SnNa4GeO6 in Cc / ML-r2SCAN meta-GGA / predicted smallest direct gap including spin–orbit coupling (SOC) 3.19 eV
CeAgKF6 in P-3 / ML-r²SCAN shifted to the HSE06 gap / long-wavelength limit of the optical refractive index n∞ 1.76
LaCu7O12 in Im-3 / ML-r2SCAN meta-GGA / zero-point energy 67.5 meV atom⁻¹
LiZnCrAs2O8 in P3 / ML-r²SCAN+U / mass per unit volume 4.58 g/cc
La2SiSn in Amm2 / ML-r2SCAN meta-GGA / ⟨ε2^inter⟩ (800–2500 nm) 19.9
In(110) (I4/mmm) on a CdP2(100) (Pna2_1) substrate / ML-r²SCAN+rVV10 / interface dipole barrier 0.06 eV
ZnFeMnP2 in P2/c / ML-r²SCAN+rVV10 / unsigned degree of spin polarisation at EF 0.5 %
ScY2K3S6 in C2, Na substituting for K (Na_K) / ML-r²SCAN, against HSE06's band edges / deepest defect level measured from the nearest band edge 0.423 eV